Output of a DFT surrogate for materials that may not exist (not calculations)

When neutral V<sub>Al</sub> in FeRh<sub>4</sub>Al<sub>3</sub> in P4/mmm (Al-rich conditions) is calculated with ML-r2SCAN meta-GGA, the E<sub>f</sub> is 2.8 eV.
When neutral V<sub>O</sub> in Lu<sub>3</sub>Cu<sub>2</sub>GeSbO<sub>8</sub> in Pmm2 (O-rich conditions) is calculated with ML-r2SCAN meta-GGA, the E<sub>f</sub> is 4.1 eV.